Rough figures, taken from calculations and perturbed at random.

For substitutional Bi on the Si site at the GaP/Si(001) interface (0.84×10¹⁴ cm⁻²), the segregation energy (from the interior of Si) at the approximate DFT-r2SCAN level of theory is 0.0 eV.
Evaluating the segregation energy (from the interior of Ge) for interstitial Li at the Ge/Si(111) interface (1.95×10¹⁴ cm⁻²) with approximate DFT-HSE06 gives -0.1 eV.
Method: approximate DFT-r2SCAN; property: segregation energy (from the interior of InP); structure: tin substituted for aluminum or indium at the interface between In₀.₅Al₀.₅As and the InP(001) substrate (0.72×10¹⁴ cm⁻²); value: -0.1 eV.
The table lists the approximate DFT-HSE06 segregation energy (from the interior of Ge) for Ge on (001) Si with Ga substitution for either Ge or Si at the interface (1.69×10¹⁴ cm⁻²) as 0.1 eV.
The predicted segregation energy (from the interior of GaAs) for the copper interstitial at the interface between In₀.₂₅Ga₀.₇₅As and the GaAs(001) substrate (1.56×10¹⁴ cm⁻²), using approximate DFT-r2SCAN, is -0.12 eV.
The approximate DFT-r2SCAN result for the segregation energy (from the interior of InAs) of the copper interstitial at the interface between InAs and the GaSb(001) substrate (1.33×10¹⁴ cm⁻²) is about 0.0 eV.
Here the segregation energy (from the interior of GaAs) for Sn in place of Ga or In at the interface of In0.5Ga0.5P on GaAs(001) (0.78×10¹⁴ per cm²) is given by approximate DFT-r2SCAN as about 0.0 eV.
What does approximate DFT-HSE06 give for the segregation energy (from the interior of In0.5Al0.5P) of nitrogen substituted for phosphorus at the interface of In₀.₅Al₀.₅P grown on In₀.₅Ga₀.₅P(001) (1.55×10¹⁴ cm⁻²)? about 0.0 eV.
We report the approximate DFT-r2SCAN segregation energy (from the interior of Si) for Na in an interfacial interstitial site of the GaP/Si(001) heterostructure (0.84×10¹⁴ cm⁻²) as 0.0 eV.
The segregation energy (from the interior of In0.5Ga0.5P) that approximate DFT-HSE06 assigns to F as an interstitial at the interface of In0.5Ga0.5P on GaAs(001) (1.56×10¹⁴ per cm²) is about -0.2 eV.
Using approximate DFT-r2SCAN, we find that the segregation energy (from the interior of Si0.25Ge0.75) for Pb in place of Ge or Si at the interface of Ge on Si0.25Ge0.75(001) (1.59×10¹⁴ per cm²) (remark: the alloy is an ordered stand-in) is 0.00 eV.
If approximate DFT-HSE06 is used for S in place of Ge or Si at the interface of Ge on Si0.25Ge0.75(001) (1.59×10¹⁴ per cm²) (remark: the alloy is an ordered stand-in), the resulting segregation energy (from the interior of Ge) is -0.14 eV.
For Ge on (110) Si with Be substitution for either Ge or Si at the interface (0.8×10¹⁴ cm⁻²), approximate DFT-r2SCAN gives the segregation energy (from the interior of Si) as -1.24 eV.
For a substitutional P impurity (Ge or Si site) at the Si₀.₅Ge₀.₅-on-Si(001) interface (1.69×10¹⁴ cm⁻²) (remark: the alloy is an ordered stand-in), the segregation energy (from the interior of Si) expected from approximate DFT-r2SCAN is about 0.0 eV.
Question: For B in place of Ge or Si at the interface of Si on Si0.75Ge0.25(001) (1.66×10¹⁴ per cm²) (remark: the alloy is an ordered stand-in), what is the segregation energy (from the interior of Si0.75Ge0.25) in approximate DFT-r2SCAN? Answer: 0.0 eV.
The approximate DFT-r2SCAN value of the segregation energy (from the interior of Si) for Ge on (111) Si with N substitution for either Ge or Si at the interface (1.95×10¹⁴ cm⁻²) (remark: another sort of site lies lower) is 0.0 eV.
The segregation energy (from the interior of In0.5Ga0.5As) obtained with approximate DFT-r2SCAN for magnesium incorporated on aluminum, gallium or indium sites at the interface between In₀.₅Al₀.₅As and the In₀.₅Ga₀.₅As(001) substrate (0.72×10¹⁴ cm⁻²) is about 0.0 eV.
